Surrogate-model predictions

According to ML-estimated HSE06, Nb on Hf's site next to interstitial Co in monoclinic HfO2 (remark: shallow levels aren't counted) has a position of the +4/+3 level above the VBM of 1.21 eV.
At the estimated HSE06 level, a Ti_Zr substitution beside an In_Zr substitution in Hf0.5Zr0.5O2 in hafnia's polar orthorhombic form, with Hf and Zr in alternate (001) planes (remark: shallow levels aren't counted) shows a transition level above valence band (-1/-2) of 3.99 eV.
At the ML-estimated HSE06 level, Ga substituting for Al next to a Te atom occupying an O site in α-Al2O3 (R-3c) shows a binding energy when E_F lies at mid-gap of 0.38 eV.
According to estimated r2SCAN, Pt migration by the interstitial mechanism in ZrO2 (P42/nmc) (tetragonal, charge +4) has an activation energy for migration of 2.37 eV.